# Machine-learning estimates (not simulated directly)

We ran ML-r2SCAN meta-GGA on PdCu2Ga8 [C2/m] and found that its plasma frequency ω$_{p}$ is 5.99 eV.
We ran ML-r2SCAN meta-GGA on the (20$\bar{2}$7) face of Ag$_{3}$Tc$_{2}$Mo$_{2}$ [P6$_{3}$/mmc, #194] and found that its work function Φ is 4.41 eV.
We ran ML-r²SCAN+rVV10 on Al$_{2}$MgSe$_{4}$ [C2/m, #12] and found that its hole effective mass is 1.10 m_0.
We ran ML-r²SCAN+rVV10 on bilayer CaZrI6 (remark: this method failed a lab check) and found that its energy per unit area required to separate the layers is 0.200 J/m2.
We ran an ML model of the study of a defect (r²SCAN, against HSE06's band edges) on interstitial Fe in Ca2C2Te [R-3m] (remark: further charges may be stable) and found that its defect formation energy at mid-gap under the most favorable growth conditions is 2.77 eV.
When SnSi$_{5}$ [C2, #5] is calculated with ML-r²SCAN+rVV10, the formation energy is 0.07 eV/atom.
When Ra$_{3}$BaO$_{4}$ [Cmmm, #65] is calculated with ML-r2SCAN meta-GGA, the α$_{V}$/3 at 300 K is 15.8 ppm/K.
We ran ML-r2SCAN meta-GGA on K4PbS4 [P-1] (at 300 K) and found that its phonon thermal conductivity of the isotopically pure crystal is 0.59 W/(m·K).
We ran ML-r²SCAN with HSE06 band edges on ZrN on InAlP2(110) (remark: this method failed a lab check) and found that its Schottky barrier to the conduction band is 1.01 eV.
When non-crystalline Ge$_{0.05}$Si$_{0.08}$Te$_{0.87}$ is calculated with ML-r²SCAN+D3 (remark: a learned potential made the glass), the per-atom formation energy is 0.09 eV/atom.
When Cs$_{3}$B$_{5}$O$_{10}$H$_{2}$ [Fdd2, #43] is calculated with ML-r²SCANh, the high-frequency relative permittivity is 2.35.
We ran ML-r2SCAN meta-GGA on Ca$_{8}$Ge$_{7}$AsO$_{24}$ [P$\bar{1}$, #2] and found that its plasma frequency ω$_{p}$ is 1.72 eV.
When a F-on-Se substitution in strontium selenide (SrSe) [Fm$\bar{3}$m, #225] is calculated with ML-HSE06 hybrid DFT (remark: further charges may be stable), the transition level ε(1+/0) measured from the VBM is 2.97 eV.
When amorphous P65Sc21Nb14 oxide is calculated with ML-r²SCAN+rVV10 (remark: a learned potential made the glass), the Young's modulus is 60 GPa.
When a S vacancy defect in InTlP$_{2}$S$_{7}$ [C222$_{1}$, #20] is calculated with ML-r²SCAN+rVV10 with HSE06 band edges (remark: further charges may be stable), the transition level ε(0/1−) measured from the VBM is 2.36 eV.
We ran ML-r²SCAN+rVV10 on 2L-GeO$_{2}$ (remark: this method failed a lab check) and found that its energy per unit area required to separate the layers is 0.398 J/m2.
We ran ML-r2SCAN meta-GGA on the (010) face of BiBa$_{3}$O$_{6}$ [P2$_{1}$/c, #14] and found that its work function Φ is 5.26 eV.
When a neutral Rb vacancy defect in Rb$_{2}$Si$_{3}$B$_{2}$O$_{10}$ [Fdd2, #43] (Rb-rich) is calculated with ML-r2SCAN meta-GGA, the defect formation energy is 5.86 eV.
When Cu$_{2}$KCs$_{2}$Br$_{7}$ [I4/mmm, #139] is calculated with ML-HSE06 hybrid DFT, the predicted band gap E$_{g}$ is 0.00 eV.
When Ir at infinite dilution in titanium (Ti) [Pm$\bar{3}$n, #223] is calculated with ML-r2SCAN meta-GGA, the solution energy referenced to the solute's elemental chemical potential is -2.13 eV.
When YSe deposited on AlGaN$_{2}$(0001) is calculated with ML-r2SCAN meta-GGA, the interfacial energy σ is 0.46 J/m2.
We ran ML-r2SCAN meta-GGA on Na$_{5}$SbO$_{5}$ [C2/c, #15] (remark: without LO-TO splitting) and found that its highest optical phonon frequency at Γ is 645 cm^-1.
When the (101) face of Pt$_{3}$LaAs [P4/nmm, #129] is calculated with ML-r2SCAN meta-GGA, the surface energy per unit area is 1.06 J/m2.
When Sn$_{2}$TiO$_{6}$ [P$\bar{1}$, #2] is calculated with ML-r2SCAN meta-GGA, the high-frequency relative permittivity is 4.67.
We ran ML-r2SCAN meta-GGA on ZrRu$_{2}$ deposited on In$_{2}$AsP(110) and found that its interfacial energy σ is 0.22 J/m2.
When Si at infinite dilution in β-tungsten is calculated with ML-r2SCAN meta-GGA, the solution energy referenced to the solute's elemental chemical potential is 0.19 eV.
We ran ML-r2SCAN meta-GGA on MnIr5Zn4 [P4/mmm] and found that its formation energy is -0.27 eV/atom.
When F-43m InP(111)B on F-43m NdSnSb(110) is calculated with ML-r²SCAN+rVV10 (remark: this method failed a lab check), the work per unit area to separate the interface into two free surfaces is 1.39 J/m2.
We ran ML-r2SCAN meta-GGA on Ni$_{3}$NbP$_{2}$ [Pm, #6] and found that its resistivity ρ at 300 K is 77 micro-ohm cm.
We ran ML-r²SCAN+rVV10 with HSE06 band edges on a Cl vacancy defect in matlockite-type samarium oxychloride (in the growth that favours it most) (remark: further charges may be stable) and found that its energy of defect formation with the Fermi level at the gap centre is -1.02 eV.
We ran ML-r²SCAN+rVV10 with HSE06 band edges on ZrO2-ended BaZrO$_{3}$(001) covered by TiN(001) and found that its Schottky barrier to the conduction band is 0.72 eV.
When O migration by the vacancy mechanism in La2OSe2 [P4/nmm] (charge: -2, path: the easiest) is calculated with ML-r²SCAN+rVV10 on a learned potential's paths, the E$_{m}$ is 1.20 eV.